Estimated by a model fitted to DFT

ML-estimated r2SCAN+rVV10 gives orthorhombic V<sub>6</sub>Si<sub>5</sub>(011) on top of orthorhombic HfSi<sub>2</sub>(021) a work of separation of 2.8 J/m². ML-estimated r2SCAN+rVV10 predicts that R-3c LaCuO3(01-12) on P42/mnm IrO2(100) has a work of separation of 2.5 J/m². ML-estimated r2SCAN+rVV10 predicts that Fm-3m Cu(111) on P42/mnm GeO2(100) (remark: this method failed a lab check: work of separation) has a work of separation of 0.7 J/m². ML-estimated r2SCAN+rVV10 gives bcc V(100) on top of tetragonal NbTe<sub>4</sub>(100) a work of separation of 2.6 J/m². ML-estimated r2SCAN+rVV10 gives cubic Co<sub>2</sub>MnSi(111) on top of orthorhombic Ta<sub>5</sub>B<sub>6</sub>(010) a work of separation of 5.3 J/m². ML-estimated r2SCAN+rVV10 predicts that cubic LiCl(100) on top of tetragonal AgYTe<sub>2</sub>(001) has a work of separation of 0.4 J/m². ML-estimated r2SCAN+rVV10 gives cubic Cs<sub>2</sub>TeCl<sub>6</sub>(110) on top of cubic ScF<sub>3</sub>(110) a work of separation of 0.3 J/m². ML-estimated r2SCAN+rVV10 predicts that CsCl-type TmTl(111) on top of rhombohedral Sb<sub>2</sub>TeSe<sub>2</sub>(0001) (remark: this method failed a lab check: work of separation) has a work of separation of 1.8 J/m². ML-estimated r2SCAN+rVV10 predicts that hexagonal Pt<sub>2</sub>Ge(10-10) on top of orthorhombic Pd<sub>3</sub>Te<sub>2</sub>(010) has a work of separation of 2.4 J/m². ML-estimated r2SCAN+rVV10 gives TiSi<sub>2</sub>(001) (Fddd) on top of hexagonal TaSi<sub>2</sub>(0001) a work of separation of 5 J/m². ML-estimated r2SCAN+rVV10 gives I4/mmm SrGa4(103) on P63/mmc Be(10-11) a work of separation of 1.8 J/m². ML-estimated r2SCAN+rVV10 gives tetragonal FePt(001) on top of orthorhombic BaTiO<sub>3</sub>(100) (remark: this method failed a lab check: work of separation) a work of separation of 3.4 J/m². ML-estimated r2SCAN+rVV10 predicts that tetragonal MoSi<sub>2</sub>(001) on top of hexagonal Zn(0001) has a work of separation of 1.8 J/m². ML-estimated r2SCAN+rVV10 predicts that tetragonal TaP(001) on top of cubic Ta<sub>3</sub>Al<sub>2</sub>C(100) has a work of separation of 4.7 J/m². ML-estimated r2SCAN+rVV10 gives Pm-3m TbZn(100) on Pnnm In4Se3(100) (remark: this method failed a lab check: work of separation) a work of separation of 2.7 J/m². ML-estimated r2SCAN+rVV10 gives rhombohedral KErS<sub>2</sub>(10-14) on top of rhombohedral KDyS<sub>2</sub>(10-14) a work of separation of 1.1 J/m². ML-estimated r2SCAN+rVV10 predicts that hexagonal BaAgSb(10-10) on top of cubic Li<sub>2</sub>Se(110) has a work of separation of 0.4 J/m². ML-estimated r2SCAN+rVV10 gives P-3c1 Mg4Nb2O9(0001) on F-43m ZnTe(111)A a work of separation of 0.7 J/m². ML-estimated r2SCAN+rVV10 predicts that P4/mbm YB4(001) on P42/mnm ZnF2(110) (remark: this method failed a lab check: work of separation) has a work of separation of 2.4 J/m². ML-estimated r2SCAN+rVV10 gives bcc Nb(110) on top of orthorhombic CaAg(010) a work of separation of 1.8 J/m². ML-estimated r2SCAN+rVV10 gives cubic Laves phase ZrW<sub>2</sub>(111) on top of trigonal MgI<sub>2</sub>(0001) (remark: this method failed a lab check: work of separation) a work of separation of 0.6 J/m². ML-estimated r2SCAN+rVV10 predicts that hexagonal Ru(10-11) on top of hexagonal Cr<sub>2</sub>AlC(0001) has a work of separation of 6.3 J/m². ML-estimated r2SCAN+rVV10 gives hexagonal V<sub>2</sub>AlC(0001) on top of orthorhombic Rb<sub>2</sub>S<sub>3</sub>(110) (remark: this method failed a lab check: work of separation) a work of separation of 1.9 J/m². ML-estimated r2SCAN+rVV10 predicts that hcp Tl(0001) on top of cubic LiCl(100) (remark: this method failed a lab check: work of separation) has a work of separation of 0.3 J/m². ML-estimated r2SCAN+rVV10 predicts that hexagonal Co(10-11) on top of cubic ErNiSb(110) (remark: this method failed a lab check: work of separation) has a work of separation of 2.8 J/m². ML-estimated r2SCAN+rVV10 predicts that CsCl-type TbZn(110) on top of δ-Ni<sub>2</sub>Si(100) has a work of separation of 3.5 J/m². ML-estimated r2SCAN+rVV10 predicts that Fm-3m YSb(100) on Fd-3m Si(100) (remark: this method failed a lab check: work of separation) has a work of separation of 1.3 J/m². ML-estimated r2SCAN+rVV10 predicts that tetragonal YSi<sub>2</sub>(103) on top of hexagonal Re(0001) has a work of separation of 3.5 J/m². ML-estimated r2SCAN+rVV10 gives β-PbF<sub>2</sub>(110) on top of TiO<sub>2</sub>(101) (I4<sub>1</sub>/amd) a work of separation of 0.7 J/m². ML-estimated r2SCAN+rVV10 predicts that hcp Tl(10-11) on top of α-Mg<sub>3</sub>Sb<sub>2</sub>(10-11) (remark: this method failed a lab check: work of separation) has a work of separation of 0.6 J/m². ML-estimated r2SCAN+rVV10 predicts that Pmmn CuTe(001) on R-3m Y2C(0001) has a work of separation of 2.1 J/m². ML-estimated r2SCAN+rVV10 gives hexagonal HfB<sub>2</sub>(10-11) on top of cubic HfO<sub>2</sub>(110) (remark: this method failed a lab check: work of separation) a work of separation of 2 J/m².